Machine-learning estimates, not calculations

{"compound": "C15 ZrW2 (110) deposited on cubic SrTiO3 (110)", "method": "ML-estimated r2SCAN+rVV10", "remark": "this method failed a lab check: work of separation", "work of separation [J/m²]": 2.6}
{"compound": "kesterite Cu2ZnSnS4 (001) deposited on cubic GaP (100)", "method": "ML-estimated r2SCAN+rVV10", "work of separation [J/m²]": 1.8}
{"compound": "R-3m As(0001) on I41/amd BaCu2O2(100)", "method": "ML-estimated r2SCAN+rVV10", "remark": "this method failed a lab check: work of separation", "work of separation [J/m²]": 0.6}
{"compound": "P-3m1 La2O2S(0001) on Fm-3m KI(100)", "method": "ML-estimated r2SCAN+rVV10", "work of separation [J/m²]": 0.3}
{"compound": "I4/m Nb5Te4(110) on Pm-3m SrHg(100)", "method": "ML-estimated r2SCAN+rVV10", "work of separation [J/m²]": 1.2}
{"compound": "orthorhombic AlO2H (100) deposited on orthorhombic CaBr2 (100)", "method": "ML-estimated r2SCAN+rVV10", "work of separation [J/m²]": 0.4}
{"compound": "Td-WTe2 (001) deposited on hexagonal NbSe2 (0001)", "method": "ML-estimated r2SCAN+rVV10", "work of separation [J/m²]": 0.4}
{"compound": "tetragonal TiAlN2 (001) [rock salt (100)] deposited on orthorhombic ZrSi (010)", "method": "ML-estimated r2SCAN+rVV10", "work of separation [J/m²]": 2}
{"compound": "fcc Ag (100) deposited on fluorite-type PrH2 (111)", "method": "ML-estimated r2SCAN+rVV10", "work of separation [J/m²]": 1.4}
{"compound": "cubic Co2MnGa (110) deposited on rhombohedral LaCuO3 (10-14)", "method": "ML-estimated r2SCAN+rVV10", "work of separation [J/m²]": 3.4}
{"compound": "tetragonal Ti2N (110) deposited on hexagonal Tc (10-10)", "method": "ML-estimated r2SCAN+rVV10", "work of separation [J/m²]": 4.9}
{"compound": "orthorhombic Sr2Si (010) deposited on monoclinic In6S7 (001)", "method": "ML-estimated r2SCAN+rVV10", "work of separation [J/m²]": 1.6}
{"compound": "TiSi2 (010) [Fddd] deposited on hexagonal Sr (0001)", "method": "ML-estimated r2SCAN+rVV10", "work of separation [J/m²]": 1.9}
{"compound": "Pm-3n W(100) on Fm-3m BaTe(100)", "method": "ML-estimated r2SCAN+rVV10", "remark": "this method failed a lab check: work of separation", "work of separation [J/m²]": 1.7}
{"compound": "Im-3m Mo(111) on P-3m1 SiTe2(0001)", "method": "ML-estimated r2SCAN+rVV10", "work of separation [J/m²]": 2.7}
{"compound": "cubic RuSi (100) deposited on trigonal Rb2PtC2 (10-10)", "method": "ML-estimated r2SCAN+rVV10", "work of separation [J/m²]": 0.6}
{"compound": "cubic RbAu (100) deposited on tetragonal PrOI (001)", "method": "ML-estimated r2SCAN+rVV10", "work of separation [J/m²]": 0.3}
{"compound": "P-6m2 WC(10-11) on P63/mmc Hf(10-10)", "method": "ML-estimated r2SCAN+rVV10", "work of separation [J/m²]": 4.8}
{"compound": "P6/mmm VB2(10-11) on P63mc BeO(10-10)", "method": "ML-estimated r2SCAN+rVV10", "remark": "this method failed a lab check: work of separation", "work of separation [J/m²]": 0.8}
{"compound": "Fm-3m Au(110) on C2/c ZrMo2O8(001)", "method": "ML-estimated r2SCAN+rVV10", "remark": "this method failed a lab check: work of separation", "work of separation [J/m²]": 0.6}
{"compound": "monoclinic MoO2 (100) deposited on orthorhombic Zr3AlN (001)", "method": "ML-estimated r2SCAN+rVV10", "work of separation [J/m²]": 2.7}
{"compound": "tetragonal CuInSe2 (101) deposited on trigonal MgAl2C2 (0001)", "method": "ML-estimated r2SCAN+rVV10", "work of separation [J/m²]": 0.9}
{"compound": "Pb (111)/rutile-type GeO2 (101) stack", "method": "ML-estimated r2SCAN+rVV10", "remark": "this method failed a lab check: a work of adhesion's change between two substrates", "work of separation [J/m²]": 0.7}
{"compound": "tetragonal ZrS (001) deposited on tetragonal WO3 (001)", "method": "ML-estimated r2SCAN+rVV10", "remark": "this method failed a lab check: work of separation", "work of separation [J/m²]": 1.3}
{"compound": "D03 Fe3Si (111) deposited on hexagonal Cr2AlC (0001)", "method": "ML-estimated r2SCAN+rVV10", "work of separation [J/m²]": 4.9}
{"compound": "Fm-3m ZrC(100) on Pm-3m LaMg(100)", "method": "ML-estimated r2SCAN+rVV10", "work of separation [J/m²]": 1.8}
{"compound": "WC-type MoP (10-11) deposited on C49 ZrSi2 (021)", "method": "ML-estimated r2SCAN+rVV10", "work of separation [J/m²]": 3}
{"compound": "cubic BeSe (110) deposited on orthorhombic Sr3GeO (100)", "method": "ML-estimated r2SCAN+rVV10", "work of separation [J/m²]": 0.8}
{"compound": "orthorhombic Ru4Si3 (001) deposited on fcc Au (100)", "method": "ML-estimated r2SCAN+rVV10", "work of separation [J/m²]": 2.8}
{"compound": "I4/mcm Ni2B(110) on Fm-3m TiN(100)", "method": "ML-estimated r2SCAN+rVV10", "work of separation [J/m²]": 2.7}
{"compound": "D03 LaMg3 (110) deposited on orthorhombic La2TiO5 (001)", "method": "ML-estimated r2SCAN+rVV10", "remark": "this method failed a lab check: work of separation", "work of separation [J/m²]": 1.4}
{"compound": "hexagonal InN (0001)A deposited on hexagonal CdS (10-10)", "method": "ML-estimated r2SCAN+rVV10", "work of separation [J/m²]": 1}